These calculated values have been blurred a little, so none is exact

4H-silicon carbide (P63mc), B_Si-B_Si associate / approximate DFT-HSE06 / (-/2-) double acceptor level below the conduction band: 1.47 eV